a NbRu(101) [P4/mmm]/GdAlO<sub>3</sub>(001) [Pnma] stack was studied in ML-r2SCAN+rVV10 with HSE06 band edges (remark: this method failed a lab check; 4f levels left out), where its E<sub>c</sub> − E<sub>F</sub> at the interface equals 2.75 eV.
a-Ge<sub>10</sub>Sb<sub>3</sub>Te<sub>80</sub>Se<sub>7</sub> (at.%) was studied in ML-HSE06 (remark: a learned potential made the glass), where its predicted electronic gap not counting tail states equals 1.23 eV.